Surrogate-model predictions

Within ML-HSE06, the Ge-vacancy pair (Ge_Al–V_Al) in aluminium arsenide (remark: shallow levels aren't counted) is found to have a (2-/-) charge transition level above the VBM of 1.08 eV.

Interstitial Be next to interstitial Co in zinc-blende SiGe (F-43m) (an ordered alloy) was studied in surrogate HSE06, where its E_bind (positive if bound) for neutral pair from neutral constituents equals 0.47 eV.

The Sn-Te pair (Sn_In–Te_O) in bixbyite indium sesquioxide (Ia-3) was studied in estimated HSE06, where its E_bind (positive if bound) for neutral pair from neutral constituents equals 0.07 eV.

The Ta-Cr pair (Ta_Hf–Cr_i) in polar orthorhombic hafnium dioxide (Pca21) was studied in surrogate HSE06 (remark: shallow levels aren't counted), where its (-/0) charge transition level above the VBM equals 4.83 eV.

Within ML-HSE06, the Al-Y pair (Al_Hf–Y_Hf) in hafnon (hafnium orthosilicate) (remark: shallow levels aren't counted) is found to have a (-/0) charge transition level above the VBM of 0.95 eV.

The Sn-Sn pair (Sn_Y–Sn_Y) in cubic yttrium(III) oxide was studied in ML-predicted HSE06, where its E_bind (positive if bound) for (Sn_Y–Sn_Y)⁰ formed from Sn_Y⁻ + Sn_Y⁺ equals 0.62 eV.

Within surrogate r²SCAN, F migration by the vacancy mechanism in InGaAs2 (P-4m2) (ordered zinc-blende, on As's site, paired with a vacancy of As, charge +3) is found to have a migration barrier of 2.13 eV.

Within ML-predicted HSE06, S on O's site next to interstitial K in rutile SnO2 (P42/mnm) is found to have an E_bind (positive if bound) for (S_O–K_i)⁺ formed from S_O⁰ + K_i⁺ of 0.11 eV.

The Ag-Cl pair (Ag_Ti–Cl_O) in rutile titania (P42/mnm) was studied in ML-HSE06, where its E_bind (positive if bound) for (Ag_Ti–Cl_O)⁰ formed from Ag_Ti⁻ + Cl_O⁺ equals 0.61 eV.

Migration of the W_C–V_C pair in carborundum (F-43m) (3C, net charge 0) was studied in surrogate r²SCAN, where its migration barrier equals 5.16 eV.

Within ML-predicted HSE06, K on Si's site next to interstitial Mn in diamond cubic Si (Fd-3m) is found to have an E_bind (positive if bound) for (K_Si–Mn_i)²⁺ formed from K_Si⁺ + Mn_i⁺ of 1.23 eV.

La migration by the interstitial mechanism in ZnTe (F-43m) (zinc-blende, charge +1) was studied in surrogate r²SCAN, where its migration barrier equals 1.24 eV.

Within surrogate HSE06, the Ge-N pair (Ge_Al–N_i) in alpha-aluminium oxide (remark: shallow levels aren't counted) is found to have a (2-/0) charge transition level above the VBM of 5.92 eV.

Within ML-r²SCAN, interstitial In diffusion in disilicon dinitride oxide (Cmc21) (orthorhombic, triply positive) is found to have a migration barrier of 0.99 eV.

Within surrogate HSE06, interstitial Cu paired with interstitial vanadium in monoclinic zirconium oxide is found to have an E_bind (positive if bound) for (Cu_i–vanadium_i)²⁻ formed from Cu_i⁻ + vanadium_i⁻ of 0.56 eV.

Within estimated HSE06, Sb on W's site next to interstitial Ni in 2H-WS2 (P63/mmc) is found to have an E_bind (positive if bound) for neutral pair from neutral constituents of 1.19 eV.